platinum(111)/N-ended ε-Fe2N-structured ditantalum nitride (0001) was studied in ML-r²SCAN+rVV10 (remark: this method failed a lab check), where its interfacial cleavage energy equals 2.25 J m⁻².